Machine-learning estimates, not calculations

1. HfZrO4 (Pc), As on O's site next to Sc on Zr's site, an ordered alloy: estimated HSE06 binding energy of the pair in charge state +4 1.55 eV
2. monoclinic Ga2O3, Li substituting for Ga and the Ga monovacancy on neighbouring sites: ML-predicted HSE06 defect-pair binding energy for Li_Ga(-1) + v_Ga(-1) → Li_Ga–v_Ga(-2) 0.46 eV
3. wurtzite GaN, nearest-neighbor pair of a lithium interstitial and substitutional rhenium on the gallium sublattice: estimated HSE06 (remark: shallow levels aren't counted) location of ε(+2/+1) above the valence band edge 1.96 eV
4. wurtzite BeO (P63mc), S substituting for O and one P atom in place of a host Be atom side by side: ML-HSE06 charge-conserving binding energy for P_Be(+1) + S_O(0) → P_Be–S_O(+1) 1.01 eV
5. litharge-type SnO, mobile interstitial As, q = +1: surrogate HSE06 migration barrier 0.94 eV
6. β-Si3N4, Ca on the Si sublattice in the first coordination shell of one Sr atom in place of a host Si atom: ML-predicted HSE06 complex binding energy for total charge -3 -0.1 eV
7. sinoite (Si2N2O), nearest-neighbour pair of a single O vacancy and the Sn_Si substitutional defect: ML-estimated HSE06 (remark: shallow levels aren't counted) transition level below conduction band (0/-1) 1.8 eV
8. Al2O3 (C2/m), interstitial W atom carrying total charge +4, θ-phase: ML-estimated r2SCAN diffusion barrier 1.74 eV
9. zinc-blende ZnSe, substitutional C on the Zn site next to a single Be interstitial: ML-estimated HSE06 Fermi-level-dependent binding energy at mid-gap 1.16 eV
10. 4H-SiC (P63mc), Sn on the Si sublattice immediately neighbouring one S atom in place of a host Si atom: surrogate HSE06 (remark: shallow levels aren't counted) transition level above valence band (+1/0) 2.28 eV
11. NiSi, La_Si-V_Si pair, orthorhombic: ML-r2SCAN rate-limiting migration barrier 2.18 eV
12. rhombohedral LaAlO3, complex of Mg at an Al site and P substituting for O: ML-estimated HSE06 (remark: shallow levels aren't counted) energy of the +6/+4 transition above the valence band top 1.04 eV